1. monoclinic Al₂InAs₃ [Cc], As antisite on the In site (As(In)): ML-HSE06 (remark: further charges may be stable) (0/+1) thermodynamic transition level above the valence band edge 0.92 eV
2. monoclinic SbAsO₃ [P2₁/c], Sn replacing Sb (Sn(Sb)): ML-DD-RSH-CAM (remark: further charges may be stable) (0/+1) thermodynamic transition level above the valence band edge 1.72 eV